Estimates from a network trained on simulations for materials that may not exist (not first-principles results):

At the ML-r²SCAN+rVV10 level, Sr3Ca3Sb2P2 (space group P-62m) shows a bulk modulus of 43.3 GPa.
According to ML-HSE06 with spin–orbit coupling, Ga0.8125Al0.1875As/Al0.875In0.125P grown on Al0.1875Ga0.8125As(001) (remark: this method failed a lab check) has a hole barrier from the first layer into the second of 0.76 eV.